Ir2Ni3 (211) (I4/mmm) was studied in an ML model of the study of adsorption in HSE06 (starting from r²SCAN's structures), where its adsorption energy E_ads of CO calculated with the HSE06 hybrid functional equals -2.22 eV.

Within ML-BEEF-vdW, on RPBE's structures, BiCo (10-11) (P63/mmc) is found to have an E_ads of CO (BEEF-vdW) of -1.48 eV.